Values estimated by a neural network for materials that may not exist (not calculations).

According to ML-r2SCAN+rVV10, Pm-3m PdCu₃(111) grown on P4/nmm AgLaOS(102) (remark: this method failed a lab check) has a W_sep of 1.5 J/m^2.

At the ML-r2SCAN+rVV10 level, Cmce CoGe₂(201) grown on Fm-3m PaAs(100) (remark: this method failed a lab check) shows a W_sep of 2.1 J/m^2.

According to ML-r2SCAN+rVV10, Fm-3m Rh(110) grown on Fm-3m CrN(100) (remark: this method failed a lab check) has a W_sep of 3.1 J/m^2.

According to ML-r2SCAN+rVV10, Pm-3m LaMg(100) grown on R-3m NaHoS₂(10-14) (remark: this method failed a lab check) has a W_sep of 1.0 J/m^2.

At the ML-r2SCAN+rVV10 level, P63/mmc Co(0001) on Fm-3m NaF(100) (remark: this method failed a lab check) shows a W_sep of 0.4 J/m^2.

According to ML-r2SCAN+rVV10, Fm-3m NaCl(100) grown on Pnma Bi₂S₃(100), lattice match 2 (remark: this method failed a lab check) has a W_sep of 0.2 J/m^2.

At the ML-r2SCAN+rVV10 level, P-3m1 CaMg₂Bi₂(0001) grown on Pnma PbBi₂S₄(100) (remark: this method failed a lab check) shows a W_sep of 0.7 J/m^2.

At the ML-r2SCAN+rVV10 level, Fm-3m Co2MnSi(110) on Pnma TiSi(001) (remark: this method failed a lab check) shows a W_sep of 3.5 J/m^2.

At the ML-r2SCAN+rVV10 level, Pmmn CuTe(001) on P-43m Cu3VSe4(110) (remark: this method failed a lab check) shows a W_sep of 0.4 J/m^2.

At the ML-r2SCAN+rVV10 level, P6/mmm NbAu₂(10-10) grown on Fm-3m Li₂O(111) (remark: this method failed a lab check) shows a W_sep of 1.4 J/m^2.

According to ML-r2SCAN+rVV10, P-62m Pd₂Si(10-10) grown on F-43m InP(110), lattice match 2 (remark: this method failed a lab check) has a W_sep of 1.6 J/m^2.

At the ML-r2SCAN+rVV10 level, P4/mmm MnPd(001) on R-3 MgPSe3(0001), fit 2 (remark: this method failed a lab check) shows a W_sep of 1.6 J/m^2.

At the ML-r2SCAN+rVV10 level, Cmcm TiSi₂(001) grown on P4₂/mnm MgF₂(110) (remark: this method failed a lab check) shows a W_sep of 0.5 J/m^2.

At the ML-r2SCAN+rVV10 level, Cmcm CaPtO₃(110) grown on P4₂/mnm MoO₂(100) (remark: this method failed a lab check) shows a W_sep of 2.1 J/m^2.

At the ML-r2SCAN+rVV10 level, P-6m2 WN(0001) on P63/mmc Nd(0001) (remark: this method failed a lab check) shows a W_sep of 4.8 J/m^2.

At the ML-r2SCAN+rVV10 level, I-42d SiO2(001) on P-4m2 InGaP2(001) [zincblende (100)] (remark: this method failed a lab check) shows a W_sep of 1.4 J/m^2.

At the ML-r2SCAN+rVV10 level, Fm-3m Rh(100) grown on F-43m VFeSb(110) (remark: this method failed a lab check) shows a W_sep of 4.8 J/m^2.

According to ML-r2SCAN+rVV10, I4/mmm Hf3Te2(001) on I4/mcm SrS2(001), fit 3 (remark: this method failed a lab check) has a W_sep of 0.3 J/m^2.

At the ML-r2SCAN+rVV10 level, P3121 GeO2(10-10) on Pnma Sr2Ge(100) (remark: this method failed a lab check) shows a W_sep of 2.8 J/m^2.

According to ML-r2SCAN+rVV10, Pmc21 AlInN2(100) [wurtzite (11-20)] on F-43m HoNiSb(110), fit 3 (remark: this method failed a lab check) has a W_sep of 1.9 J/m^2.

According to ML-r2SCAN+rVV10, P6/mmm YB₂(11-20) grown on Fd-3m Ge(110) (remark: this method failed a lab check) has a W_sep of 2.4 J/m^2.

At the ML-r2SCAN+rVV10 level, P6₃/m AcBr₃(10-10) grown on P4₂/mnm SnO₂(110), lattice match 2 (remark: this method failed a lab check) shows a W_sep of 0.7 J/m^2.

At the ML-r2SCAN+rVV10 level, P63/mmc Re(0001) on Pnna GeAsSe(001) (remark: this method failed a lab check) shows a W_sep of 1.8 J/m^2.

At the ML-r2SCAN+rVV10 level, Fd-3m TiW(100) [bcc (100)] grown on P6₃/mmc Hf(0001) (remark: this method failed a lab check) shows a W_sep of 4.1 J/m^2.